According to ML-DFT (r2SCAN), V<sub>2</sub>La in P-3m1 has an interband ε2 (2 eV) of 26.6.

At the ML-DFT (r2SCAN) level, In3RuGe3 in C2/m shows an interband ε2 (2 eV) of 28.2.

At the ML-DFT (r2SCAN) level, Ni<sub>2</sub>Ge<sub>2</sub>Bi in P2<sub>1</sub>/m shows an interband ε2 (2 eV) of 24.4.

According to ML-DFT (r2SCAN), CaLi<sub>3</sub>Sb<sub>2</sub> in Immm has an interband ε2 (2 eV) of 3.60.